# Properties predicted by machine learning for possibly hypothetical materials

When Fe1 Mn3 O16 Ru1 W3 (space group C2) is calculated with ML-r2SCAN+U, the hole mass is 6 m_e.
We ran ML-DFT-r2SCAN on Ca2 Ga2 Zn3 (space group C2/m) and found that its energy of formation is -0.4 eV/atom.